Surrogate-model predictions

[estimated r²SCAN+rVV10] cubic ScPd3(100) with an orthorhombic YSi(111) overlayer: work per unit area to separate the interface into two free surfaces = 3.27 J m⁻²
[estimated r²SCAN+rVV10] YPO4(100)–Ir(001) interface (remark: this method failed a lab check: a work of adhesion's change between two substrates): reversible work per unit area to separate the interface into two free surfaces = 0.97 J m⁻²
[estimated r²SCAN+rVV10] I4/mmm MoSi2(001) on Pm-3m TiRe(100): work per unit area to separate the interface into two free surfaces = 6.93 J m⁻²
[estimated r²SCAN+rVV10] P4/mmm MnGa(001) on Fm-3m CeO2(111) (remark: this method failed a lab check: work of separation): work per unit area to separate the interface into two free surfaces = 2.25 J m⁻²
[estimated r²SCAN+rVV10] trigonal Pr2O2Se(0001) with a cubic Rb2PbCl6(110) overlayer: work per unit area to separate the interface into two free surfaces = 0.95 J m⁻²
[estimated r²SCAN+rVV10] Cmce Ga(100) on Pnma GeS(100) (remark: this method failed a lab check: work of separation): work per unit area to separate the interface into two free surfaces = 0.58 J m⁻²
[estimated r²SCAN+rVV10] cubic TiC(100) with a B2 PrMg(110) overlayer: work per unit area to separate the interface into two free surfaces = 2.21 J m⁻²
[estimated r²SCAN+rVV10] Sn-terminated Zr2SnC(0001)–Ba(110) interface (remark: this method has passed no lab check, and failed one on pairs that react): reversible work per unit area to separate the interface into two free surfaces = 2.13 J m⁻²
[estimated r²SCAN+rVV10] NaTl-type LiGa(111) with a trigonal Ni2In3(01-11) overlayer: work per unit area to separate the interface into two free surfaces = 1.41 J m⁻²
[estimated r²SCAN+rVV10] rhombohedral KNdTe2(10-14) with a rock-salt ThSe(100) overlayer (remark: this method failed a lab check: work of separation): work per unit area to separate the interface into two free surfaces = 0.58 J m⁻²
[estimated r²SCAN+rVV10] Ibam V6Si5(010) on Fm-3m RbI(100) (remark: this method failed a lab check: work of separation): work per unit area to separate the interface into two free surfaces = 0.38 J m⁻²
[estimated r²SCAN+rVV10] orthorhombic Ca2Ge(100) with a cubic PbTe(100) overlayer: work per unit area to separate the interface into two free surfaces = 0.81 J m⁻²
[estimated r²SCAN+rVV10] Pm-3m LaPd3(110) on P42/mnm IrO2(110): work per unit area to separate the interface into two free surfaces = 2.88 J m⁻²
[estimated r²SCAN+rVV10] cubic TiIr3(110) with a hexagonal Hf5Si3(10-10) overlayer: work per unit area to separate the interface into two free surfaces = 6.02 J m⁻²
[estimated r²SCAN+rVV10] tetragonal TiSb2(101) with a fcc Pd(100) overlayer: work per unit area to separate the interface into two free surfaces = 3.59 J m⁻²
[estimated r²SCAN+rVV10] orthorhombic AuSn4(110) with an orthorhombic IrGe(001) overlayer: work per unit area to separate the interface into two free surfaces = 1.99 J m⁻²